Approximate values from a learned model for possibly hypothetical materials.

Q: What does ML-r2SCAN give for YAgS2 [P3m1]?
A: The density-of-states mass m<sub>d</sub>* for holes is 2.01 m_0.

Q: What does ML-r2SCAN+rVV10 give for CdTaSbO<sub>6</sub> [P2<sub>1</sub>/c]?
A: The density-of-states mass m<sub>d</sub>* for holes is 6.8 m_0.

Task: estimate the ML-r2SCAN result for ordered Cs<sub>0.5</sub>Rb<sub>0.5</sub>SrHfF<sub>7</sub> [Cm].
Answer: density-of-states mass m<sub>d</sub>* for holes 19.6 m_0

Task: estimate the ML-r2SCAN+rVV10 result for OsZrK<sub>4</sub>I<sub>4</sub>Br<sub>8</sub> [Cm].
Answer: density-of-states mass m<sub>d</sub>* for holes 3.82 m_0

Q: What does ML-r2SCAN give for NaCr2RhO8 [C2/m]?
A: The density-of-states mass m<sub>d</sub>* for holes is 4.1 m_0.

Q: What does ML-r2SCAN+rVV10 give for CoCrRbCsS<sub>4</sub> [Pnma]?
A: The density-of-states mass m<sub>d</sub>* for holes is 5.4 m_0.

Q: What does ML-r2SCAN+U give for NiZrSnO6 [P42nm]?
A: The density-of-states mass m<sub>d</sub>* for holes is 2.11 m_0.

Q: What does ML-r2SCAN give for CsAlRuO6 [P312]?
A: The density-of-states mass m<sub>d</sub>* for holes is 6.7 m_0.

Task: estimate the ML-r2SCAN+U result for Zn<sub>2</sub>NaH<sub>2</sub>Si<sub>3</sub>BO<sub>11</sub> [P-1].
Answer: density-of-states mass m<sub>d</sub>* for holes 10.8 m_0

Q: What does ML-r2SCAN give for Ta<sub>2</sub>Hg<sub>2</sub>O<sub>7</sub> [P-1]?
A: The density-of-states mass m<sub>d</sub>* for holes is 5.0 m_0.

Task: estimate the ML-r2SCAN+rVV10 result for ordered LiSn<sub>0.5</sub>Ge<sub>0.5</sub>F<sub>3</sub> [R3].
Answer: density-of-states mass m<sub>d</sub>* for holes 8.1 m_0

Q: What does ML-r2SCAN+U give for BiFeLi<sub>2</sub>O<sub>4</sub> [P2/m]?
A: The density-of-states mass m<sub>d</sub>* for holes is 2.31 m_0.

Task: estimate the ML-r2SCAN+U result for GaTa<sub>3</sub>V<sub>6</sub>O<sub>24</sub> [R3].
Answer: density-of-states mass m<sub>d</sub>* for holes 11.1 m_0

Task: estimate the ML-r2SCAN result for AlTeF [Pbca].
Answer: density-of-states mass m<sub>d</sub>* for holes 2.06 m_0

Task: estimate the ML-r2SCAN+rVV10 result for SrZnTe2 [Pnma].
Answer: density-of-states mass m<sub>d</sub>* for holes 0.88 m_0

Q: What does ML-r2SCAN give for CaBP<sub>2</sub> [Cm]?
A: The density-of-states mass m<sub>d</sub>* for holes is 1.39 m_0.